# Predictions of a model fitted to DFT for known or invented materials

Crystal & Symmetry & System & Theory & Remark & Result \\
\hline
CrNiSb2 & P-3m1 & - & ML-DFT-r2SCAN & - & bulk modulus 93 GPa \\
amorphous B76Hf24 oxynitride with 11% N & - & - & ML-r²SCAN with HSE06's shift & a learned potential made the glass; this method failed a lab check & estimated Tauc gap 5.36 eV \\
tetragonal Ru2Ir & I4_1/amd & (114) surface plane & ML-DFT-r2SCAN & - & work function 5.15 eV \\
Ra2P2S6 & P-3m1 & (0001) surface & ML-r²SCAN+rVV10 & - & surface energy 0.24 J/m2 \\
tetragonal Mg2CdZn2S5 & I-4m2 & (001) surface plane & ML-DFT-r2SCAN & - & surface energy 0.69 J/m2 \\
rhombohedral Zn2MnSnO6 & R3 & - & ML-r²SCAN+U and HSE06 & - & static dielectric constant 17.1 \\
SiO2 with a CaSi metal gate & - & - & ML-DFT-r2SCAN & a learned potential made the glass; this method failed a lab check & effective work function 3.01 eV \\
rhombohedral CuGaO2(01-12) with a tetragonal CuMnAs(001) overlayer & - & - & ML-r²SCAN+rVV10 with HSE06 band edges & this method failed a lab check & electron barrier 0.80 eV \\